Surrogate-model predictions

ML-predicted HSE06 run on wurtzite GaN [P63mc], complex of In on the Ga site and Sr at a Ga site finished: binding energy in the neutral charge state = -0.02 eV
ML-estimated HSE run on 4H-silicon carbide, bismuth at the silicon position neighboring vanadium at the silicon position (remark: shallow levels aren't counted) finished: transition level above valence band (0/-2) = 2.76 eV